Estimated by a model fitted to DFT

{"formula": "Cu(001) on Bi2O3(−101) (bismite structure)", "xc": "estimated r2SCAN+rVV10", "remark": "this method failed a lab check: a work of adhesion's change between two substrates", "work of separation [J/m²]": 1.07}